Surrogate-model predictions

Calculations on a film of L12 NbRh$_3$(100) on cubic LaZn(110) with ML-predicted r²SCAN+rVV10 yield a W$_{sep}$ of 3.82 J/m². Calculations on a film of tetragonal AgGaSe$_2$(101) on rhombohedral Sr$_2$NBr(0001) with ML-predicted r²SCAN+rVV10 yield a W$_{sep}$ of 0.42 J/m². Calculations on the V(110)/Ti-terminated Ti$_2$GaC(0001) interface with ML-predicted r²SCAN+rVV10 (remark: this method has passed no lab check, and failed one on pairs that react) yield a W$_{sep}$ of 4.7 J/m². Calculations on a film of fcc Ag(100) on tetragonal RbN$_3$(101) with ML-predicted r²SCAN+rVV10 (remark: this method failed a lab check: work of separation) yield a W$_{sep}$ of 0.4 J/m². With ML-predicted r²SCAN+rVV10, we obtain for Pm-3m HoRh(110) on Pnma GdGaO3(110) (remark: this method failed a lab check: work of separation) a W$_{sep}$ of 2.2 J/m². With ML-predicted r²SCAN+rVV10, we obtain for Fd-3m SrPd2(100) on Fm-3m NbN(100) a W$_{sep}$ of 1.78 J/m². Calculations on a film of hexagonal V$_2$AlC(0001) on rhombohedral ZnSnF$_6$(01$\bar{1}$2) with ML-predicted r²SCAN+rVV10 (remark: this method failed a lab check: work of separation) yield a W$_{sep}$ of 2.57 J/m². Calculations on a film of cubic Ag$_3$PO$_4$(100) on cubic Si(100) with ML-predicted r²SCAN+rVV10 yield a W$_{sep}$ of 2.6 J/m².